Neural-network predictions for real and hypothetical materials:

Cu3Mo2O9 (#11); ML-HSE06 hybrid DFT; electronic dielectric constant: 3.76